These calculated values have been blurred a little, so none is exact

- MgO (space group Fm-3m), B on Mg's site next to Li on Mg's site: approximate hybrid DFT (HSE06) binding energy E_b ((B_Mg–Li_Mg)¹⁻ formed from B_Mg⁰ + Li_Mg¹⁻, isolated defects minus complex) 0.37 eV
- monoclinic zirconia (space group P2₁/c), complex of calcium replacing zirconium and nitrogen replacing oxygen (CaZr–NO): approximate hybrid DFT (HSE06) (remark: the host may rearrange around Ca_Zr–N_O(0); the host may rearrange around Ca_Zr(0)) binding energy E_b (neutral pair from neutral constituents, isolated defects minus complex) 2.37 eV
- monoclinic HfO2 (space group P21/c), Sr on Hf's site next to interstitial Cu: approximate hybrid DFT (HSE06) (0/1+) donor level above the valence band 1.25 eV
- alpha-quartz silica, complex of carbon replacing oxygen and an interstitial copper atom (C_O–Cuᵢ): approximate hybrid DFT (HSE06) binding energy E_b ((C_O–Cuᵢ)¹⁻ formed from C_O²⁻ + Cuᵢ¹⁺, isolated defects minus complex) 3.36 eV
- HfSiO4 (space group I41/amd), Si on Hf's site next to Ti on Hf's site: approximate hybrid DFT (HSE06) binding energy E_b (neutral pair from neutral constituents, isolated defects minus complex) 0.46 eV
- AlAs (aluminum arsenide), complex of silicon replacing aluminum and an interstitial hydrogen atom (Si_Al–Hᵢ): approximate hybrid DFT (HSE06) (0/2+) transition level above the valence band 0.76 eV
- zinc-blende GaSb (space group F-43m), Si on Sb's site next to a vacancy of Sb: approximate hybrid DFT (HSE06) (remark: Si_Sb–v_Sb can rearrange into a lower defect) (0/2+) transition level above the valence band -0.24 eV
- orthorhombic disilicon dinitride oxide (space group Cmc2₁), migration of the copper interstitial, 1+ charge state: approximate DFT (r2SCAN) migration energy (E_m) parallel to [0 0 1] 0.84 eV
- alpha-Al2O3 (space group R-3c), Hf on Al's site next to La on Al's site: approximate hybrid DFT (HSE06) (remark: some electrons of Hf_Al–La_Al(-2) may be the host's own; the host may rearrange around Hf_Al–La_Al(-2); some electrons of Hf_Al(-2) may be the host's own) binding energy E_b ((Hf_Al–La_Al)²⁻ formed from Hf_Al²⁻ + La_Al⁰, isolated defects minus complex) 0.88 eV
- bixbyite indium oxide (space group Ia3̄), complex of aluminum replacing indium and magnesium replacing indium (AlIn–MgIn): approximate hybrid DFT (HSE06) binding energy E_b (neutral pair from neutral constituents, isolated defects minus complex) 0.45 eV
- Si (silicon), complex of substitutional platinum and substitutional tin (PtSi–SnSi): approximate hybrid DFT (HSE06) binding energy E_b ((Pt_Si–Sn_Si)⁰ formed from Pt_Si⁰ + Sn_Si⁰, isolated defects minus complex) 0.36 eV
- diamond-cubic Ge (space group Fd-3m), B on Ge's site next to Ga on Ge's site: approximate hybrid DFT (HSE06) binding energy E_b ((B_Ge–Ga_Ge)²⁻ formed from B_Ge¹⁻ + Ga_Ge¹⁻, isolated defects minus complex) -0.37 eV
- zinc-blende ZnS, complex of silver replacing zinc and a zinc vacancy defect (AgZn–VZn): approximate hybrid DFT (HSE06) (remark: Ag_Zn–v_Zn can rearrange into a lower defect) (2-/1-) double acceptor level above the valence band 1.51 eV
- HfZrO4 (space group Pc), Sr on Hf's site next to Y on Hf's site, an ordered alloy: approximate hybrid DFT (HSE06) (remark: the host may rearrange around Sr_Hf–Y_Hf(+1)) (0/1+) donor level above the valence band 0.88 eV
- ZnO (zinc oxide), complex of aluminum replacing zinc and chlorine replacing oxygen (AlZn–ClO): approximate hybrid DFT (HSE06) binding energy E_b (p-type limit, E_F = E_v, isolated defects minus complex) -0.95 eV
- AlN (space group P63mc), Zr migration by the interstitial mechanism, wurtzite, charge +2: approximate DFT (r2SCAN) migration barrier within the (0 0 1) plane 2.16 eV